Learned estimates of DFT results.

ML-DFT (r2SCAN) run on monoclinic F6ORa2Ru in Cc, (010)-oriented surface, from the bulk band edges finished: ionization potential = 5.0 eV
ML-r2SCAN+rVV10 run on CsAsH in C2/m finished: hole mass = 0.8 m_e